ML estimates for real and hypothetical materials (not simulated directly).

We ran ML-DFT-r2SCAN on monoclinic HoBa2SbO6 (space group P21, No. 4) and found that its static dielectric constant is 19.5.